Estimates from a network trained on simulations for materials that may not exist:

ML-r2SCAN+rVV10 gives amorphous Ti7Te70Se23 (remark: a learned potential made the glass) a density of 5.3 g/cm³. ML-r2SCAN+U gives trigonal LiCuNiF₆ [P3̄1c] (remark: without LO-TO splitting) a highest zone-center phonon of 541 cm⁻¹. ML-r2SCAN gives RuW on amorphous SiO2 (remark: a learned potential made the glass) a unrelaxed work of separation of 1.2 J/m². ML-r2SCAN gives tetragonal Zr₆MnAl₂Ni₉Pd₂ [P4/mmm] a plasma frequency of 3.4 eV. ML-r2SCAN with HSE06 band edges predicts that Si on B's site in CaB4O7 [Pmn21] (remark: further charges may be stable) has a transition level above valence band (0/-1) of 6.5 eV. ML-r2SCAN+rVV10 gives monoclinic Ca₃Ga₂Se₆ [C2/m] a shear modulus of 19 GPa. ML-r2SCAN gives In2MnFe [P4/mmm] a predicted band gap of 0.0 eV. ML-r2SCAN gives a CdMo gate electrode on ZrO₂ (remark: a learned potential made the glass) a unrelaxed work of separation of 0.8 J/m².